Values estimated by a neural network for materials that may not exist (not first-principles results):

ML-HSE06 + spin-orbit coupling gives the junction between In₀.₁₈₇₅Al₀.₈₁₂₅As₀.₆₈₇₅P₀.₃₁₂₅ and InP (substrate: CdS₀.₆₈₇₅Se₀.₃₁₂₅(001)) (remark: this method failed a lab check) a CBM of InP relative to In₀.₁₈₇₅Al₀.₈₁₂₅As₀.₆₈₇₅P₀.₃₁₂₅ of -0.34 eV. ML-HSE06 predicts that the zinc tin nitride (110) surface in I-42d (from the bulk band edges) has an ionization potential of 6.13 eV. ML-r²SCAN+rVV10 gives strontium vanadium nitride (Sr₂VN₃) in Cmce an elastic shear modulus of 48.3 GPa. ML-r2SCAN predicts that Ca2Sc2Si2O in I4/mmm has an elastic shear modulus of 56 GPa. ML-PBEsol gives Sr₄GeO₃ in Cmcm an elastic shear modulus of 37.9 GPa. ML-r2SCAN gives ordered Cd₀.₂₅Zn₀.₇₅Se in P-43m a clamped-ion permittivity ε_∞ computed with the r2SCAN functional of 6.43. ML-HSE06 on a learned potential's paths predicts that vacancy-mediated Sn self-diffusion in rubidium chromium tin sulfide (RbCrSnS₄) in Pm (ion charge: 1, path: the easiest) has a migration energy of 1.07 eV. ML-r²SCAN+rVV10 with HSE06 band edges predicts that P-3m1 MgAl2C2(0001) on P42/mnm TiO2(100) has a VBM of MgAl₂C₂ relative to TiO₂ of 2.70 eV. ML-r²SCAN+rVV10 gives boron magnesium silicon oxynitride glass (Mg/(B+Mg+Si) = 0.17, Si/(B+Mg+Si) = 0.09, N/(N+O) = 0.32) (remark: a learned potential made the glass) a Young's modulus of elasticity of 75 GPa. ML-r²SCAN with HSE06 band edges gives P on the Si site (P_Si) in ZnCu₂SiTe₂S₂ in C2 (in the growth that favours it most) (remark: further charges may be stable) a defect formation enthalpy with the Fermi energy at midgap of 2.26 eV. ML-r2SCAN predicts that CoAuMg₂ intermetallic in Cmm2 has an elastic shear modulus of 40.4 GPa. ML-HSE06 gives interstitial La in La3GaO6 in R-3 (remark: further charges may be stable) a (+/0) donor level above the valence band of 4.47 eV. ML-r2SCAN predicts that Sr₄MgInSn₁₀ intermetallic in Cm has a formation energy of -0.40 eV/atom. ML-r²SCAN+rVV10 predicts that amorphous Hf67Nb33 oxide (remark: a learned potential made the glass) has a density ρ of 7.66 g/cc. ML-r2SCAN gives a-Al₂O₃ with a TiSn metal gate (remark: a learned potential made the glass; this method failed a lab check) an effective workfunction Φ_eff of 4.08 eV. ML-r2SCAN predicts that the magnesium monosulfide (11-22) surface in P6₃/mmc has an ionization potential of 5.57 eV. ML-r2SCAN predicts that a-HfO₂ with a largely disordered W₃Ba metal gate (remark: a learned potential made the glass; this method failed a lab check) has an effective workfunction Φ_eff of 3.34 eV. ML-r²SCAN with HSE06 band edges predicts that NbB₂ on ZnS(001) (remark: this method failed a lab check) has a Φ_Bn of 1.14 eV. ML-HSE06 + spin-orbit coupling predicts that the junction between InAs₀.₅P₀.₅ and ZnSe₀.₄₃₇₅Te₀.₅₆₂₅ (substrate: InP(001)) (remark: this method failed a lab check) has a CBM of ZnSe₀.₄₃₇₅Te₀.₅₆₂₅ relative to InAs₀.₅P₀.₅ of 0.91 eV. ML-r2SCAN gives a-Al₂O₃ with an AlSr metal gate (remark: a learned potential made the glass) an unrelaxed W_sep of 1.93 J m⁻². ML-r2SCAN gives the ordered Sn₀.₅Si₀.₅O₂ (101) surface in P-42₁m a surface energy per unit area of 1.13 J m⁻². ML-r2SCAN gives Ni₂CuAuZn₄ intermetallic in R-3m a Drude plasma frequency of 7.20 eV. ML-r²SCAN+rVV10 predicts that R-3m Y2C(0001) on Pnma Sr2Si(100) (remark: this method failed a lab check) has a W_sep of 0.90 J m⁻². ML-r²SCAN with HSE06 band edges gives Se on In's site in CuInSe2 in I-42d (in the growth that favours it most) (remark: further charges may be stable) a defect formation enthalpy with the Fermi energy at midgap of 1.40 eV. ML-r2SCAN gives Ba₄InBe₃ intermetallic in Pmm2 an estimated band gap of 0.00 eV. ML-r2SCAN predicts that Na and In on each other's sites in sodium indium sulfide (NaInS₂) in Pna2₁ (charge: 0) has a close anti-site pair energy of 1.56 eV. ML-r2SCAN predicts that an amorphous SiO₂/HfO₂ gate stack with 50% C–50% Al oxide dipole layer (remark: a learned potential made the glass; this method failed a lab check; the HfO2 is largely crystalline) has a Vth change of -0.114 V. ML-r²SCAN+rVV10 predicts that potassium gallium germanide (KGa₂Ge) in P4/nmm has a formation energy of -0.16 eV/atom. ML-r²SCAN+U predicts that CaBaNi2O8 in F222 has an electron band mass of 4.4 m0. an ML model of a learned potential gives amorphous Ge25Mg33Se26Ga16 a density ρ of 4.04 g/cc. ML-r²SCAN+rVV10 with HSE06 band edges gives monolayer MoTe₂ in contact with AuAl₂(111) (remark: this method failed a lab check) a Φ_Bn of 0.54 eV. ML-HSE06 predicts that copper magnesium gallium sulfide (CuMg₂GaS₄) in I-42m has an estimated band gap of 2.98 eV.